| formula | symmetry | system | method | remark | result |
|---|---|---|---|---|---|
| Mg2SnGeN4 | Pmn21 | Ni on Sn's site | ML-r2SCAN with HSE06 band edges | further charges may be stable | (0/1-) charge transition level above the VBM 1.38 eV |
| amorphous La₀.₃₅Al₀.₂₆Si₀.₂Ba₀.₁₉O₁.₁₅N₀.₂₄ | - | - | ML-r2SCAN with HSE06's shift | a learned potential made the glass; this method failed a lab check | predicted E_Tauc 4.16 eV |
| Co(0001) in contact with HfN(110) (rock salt structure) | - | - | ML-r2SCAN+rVV10 | this method failed a lab check | interfacial work of separation 3.69 J/m^2 |
| MnS (manganese sulfide) | Ibam | (110) face | ML-r2SCAN meta-GGA | - | surface formation energy 0.52 J/m^2 |
| bilayer of CdAlBr₄ | - | - | ML-r2SCAN+rVV10 | this method failed a lab check | work of adhesion 0.174 J/m^2 |
| Pm-3n Mo3Si(110) on Im-3m Cs(110) | - | - | ML-r2SCAN+rVV10 | this method failed a lab check | interfacial work of separation 1.14 J/m^2 |
| Sc₆Ni₅TeS₈ | C2/m | S–Te antisite pair, charge: 0 | ML-r2SCAN meta-GGA | - | formation energy of a pair of neighbouring anti-site defects 0.05 eV |
| 4H-SiC–amorphous YₓHf₁₋ₓO₂ (x = 0.6) interface | - | - | ML-r2SCAN with hybrid band edges | a learned potential made the glass; this method failed a lab check | electron injection barrier 0.50 eV |
| Zn₄Fe₂O₇ | C2/m | absolute temperature 300 K | ML-r2SCAN+U | - | phonon thermal conductivity of the isotopically pure crystal 12.3 W m⁻¹ K⁻¹ |
| VCo5Ga4 | P4/mmm | - | ML-r2SCAN meta-GGA | - | predicted band-gap energy 0.00 eV |
| (110) Zr₅MoO₆ surface | P-43m | - | ML-r2SCAN meta-GGA | - | surface formation energy 1.58 J/m^2 |
| In₀.₇₅Ga₀.₂₅As₀.₈₁₂₅Sb₀.₁₈₇₅–AlₓGa₁₋ₓSb (x = 0.4375) heterointerface, strained to GaSb (110) | - | - | ML-HSE06 with spin–orbit coupling | this method failed a lab check | conduction band offset of Al₀.₄₃₇₅Ga₀.₅₆₂₅Sb with respect to In₀.₇₅Ga₀.₂₅As₀.₈₁₂₅Sb₀.₁₈₇₅ 1.26 eV |